However they are worded, all statements below give machine-learned estimates of the named method's results, not calculations or measurements. Some random noise has been added.

ML-estimated HSE predicts the incremental binding energy (separate cluster and interstitial minus the combined complex, all neutral) for a single SiV defect in α-germanium with Li at an interstitial site attached to be 2.1 eV.
Going by ML-estimated r²SCAN, the relaxed separation work (lower of the values for leaving the impurity on the film or on the substrate) for Re(0001) on β-silicon nitride-structured Si3N4(0001) with 4.0 atoms of B per square nanometre between them (remark: not checked against measurements) should be about 3.4 J/m².
Question: For one Ag atom in an interstitial position held at a vacancy whose nearest neighbours include three Ge in diamond cubic Si (remark: all defects neutral), what is the binding energy of the added interstitial in ML-estimated HSE? Answer: about 4.22 eV.
For a system consisting of the Cl–vacancy pair (Cl(Ge)–V(Ge)) in Ge, the ML-estimated HSE complex binding energy (positive if bound) for neutral pair from neutral constituents is 2.24 eV.
The impurity-modified work of separation for a film of Mo(110) on BaO-terminated BaTiO3(001) with 9.5e14 H atoms per square centimetre at the interface (remark: this method failed a lab check: a work of adhesion's change between two substrates), according to ML-estimated r²SCAN+rVV10, is 0.82 J/m².
The ML-estimated HSE binding energy Eb for neutral defects (positive = bound) for Mo on Ge's site next to interstitial Mo in diamond-cubic Ge (Fd-3m) is 2.38 eV.
What does ML-estimated HSE give for the E_bind (neutral pair from neutral constituents, > 0 is attractive) of the calcium-chlorine pair (Ca_Al–Cl_i) in AlN? 1.58 eV.
With the ML-estimated r²SCAN+rVV10 functional, the interfacial work of separation for Cr(110) on rock salt-structured TaN(110) with 2.4 atoms/nm² of P where the two meet (remark: this method has passed no lab check, and failed one on pairs that react) works out to about 3.6 J/m².
In this work, the pair binding energy (neutral pair from neutral constituents, isolated defects minus complex) for the Na-Li pair (Na(i)–Li(i)) in AlAs (aluminum arsenide) at the ML-estimated HSE level is about 1.0 eV.
Evaluating the interfacial dopant segregation energy for F at an interstitial site at the amorphous Zr0.6Tm0.4O1.54N0.17/Si(001) interface (remark: an idealized interface; a learned potential made the glass) with ML-estimated r²SCAN gives about -4.0 eV.
